Properties predicted by machine learning (not simulated directly).

InTa on amorphous HfO2
functional: ML-r²SCAN
remark: a learned potential made the glass
W$_{sep}$ (unrelaxed): 0.67 J/m^2

non-crystalline Al$_2$O$_3$-TiO$_2$-Ta$_2$O$_5$-SiO$_2$ (27 mol% Al$_2$O$_3$, 21.3 mol% SiO$_2$ and 14.9 mol% Ta$_2$O$_5$, balance TiO$_2$)
functional: ML-r²SCAN
remark: a learned potential made the glass
predicted band gap (tail states included): 3.19 eV

MgBa$_2$H$_6$ (space group Fm$\bar{3}$m, No. 225), (210) surface plane, from the bulk band edges
functional: ML-r²SCAN
VBM depth below vacuum: 4.67 eV

P$\bar{6}$m2 MoP(10$\bar{1}$1) contact on Imma Zn$_2$SnO$_4$(001) [spinel (100)]
functional: ML-r2SCAN+rVV10 with HSE06 band edges
remark: this method failed a lab check
n-type Schottky barrier height: 0.13 eV